Learned estimates of DFT results for known or invented materials (not simulated directly)

cubic Ni₄InP₁₂ (space group Im-3) | ML-DFT (r2SCAN) | imaginary part of the dielectric function at 633 nm: 19.3
monoclinic As₃Ti₇ (space group C2/m) | ML-DFT (r2SCAN) | imaginary part of the dielectric function at 633 nm: 21.8
orthorhombic Hf₄Zn₃Ni₈Pt₉ (space group Fmmm) | ML-DFT (r2SCAN) | imaginary part of the dielectric function at 633 nm: 27.2
tetragonal Co₉SnCu₂ (space group P4/mmm) | ML-DFT (r2SCAN) | imaginary part of the dielectric function at 633 nm: 18.3
hexagonal CsErGe (space group P-62m) | ML-DFT (r2SCAN) | imaginary part of the dielectric function at 633 nm: 11.3
La3Ge4Ir2Pt2 (space group Pmmm) | ML-DFT (r2SCAN) | imaginary part of the dielectric function at 633 nm: 13.7
tetragonal Y₂CaPt₄Si₃ (space group P-4m2) | ML-DFT (r2SCAN) | imaginary part of the dielectric function at 633 nm: 11.0
rhombohedral Y₃SiRh₂Au (space group R3m) | ML-DFT (r2SCAN) | imaginary part of the dielectric function at 633 nm: 17.2
cubic MoNi₆Cu (space group Fm-3m) | ML-DFT (r2SCAN) | imaginary part of the dielectric function at 633 nm: 37.1
orthorhombic Mn₂FeRh₄Pb (space group Pmmn) | ML-DFT (r2SCAN) | imaginary part of the dielectric function at 633 nm: 24.1
tetragonal La₂GaPd (space group P4/mmm) | ML-DFT (r2SCAN) | imaginary part of the dielectric function at 633 nm: 20.4
MgHg12 (space group Im-3) | ML-DFT (r2SCAN) | imaginary part of the dielectric function at 633 nm: 25.8
AlInAg10Pt8 (space group P2/m) | ML-DFT (r2SCAN) | imaginary part of the dielectric function at 633 nm: 15.9
hexagonal Hf₂MgScCu₂Hg₂ (space group P-62m) | ML-DFT (r2SCAN) | imaginary part of the dielectric function at 633 nm: 16.5
rhombohedral Sc₄PdLaAl₂ (space group R-3m) | ML-DFT (r2SCAN) | imaginary part of the dielectric function at 633 nm: 17.8
tetragonal La₂AgAu₃Sn₄ (space group P-4m2) | ML-DFT (r2SCAN) | imaginary part of the dielectric function at 633 nm: 22.5
tetragonal ordered Hf₀.₂₅Zr₀.₇₅VRu₂ (space group I4/mmm) | ML-DFT (r2SCAN) | imaginary part of the dielectric function at 633 nm: 34.8
monoclinic Be₂Al₁₇Ru₂ (space group C2/m) | ML-DFT (r2SCAN) | imaginary part of the dielectric function at 633 nm: 38.9
cubic SrLuCa₄ (space group F-43m) | ML-DFT (r2SCAN) | imaginary part of the dielectric function at 633 nm: 6.4
monoclinic Sr₃Zn₂In₂ (space group C2/m) | ML-DFT (r2SCAN) | imaginary part of the dielectric function at 633 nm: 10.8
BaZn2Sn2 (space group I4/mmm) | ML-DFT (r2SCAN) | imaginary part of the dielectric function at 633 nm: 22.4
rhombohedral AgTcO₃ (space group R-3c) | ML-DFT (r2SCAN) | imaginary part of the dielectric function at 633 nm: 4.1
tetragonal PrSrAl (space group I4mm) | ML-DFT (r2SCAN) | imaginary part of the dielectric function at 633 nm: 16.1
monoclinic Zn₁₈Cu₁₀Ni₂PtRh₅ (space group Cm) | ML-DFT (r2SCAN) | imaginary part of the dielectric function at 633 nm: 16.3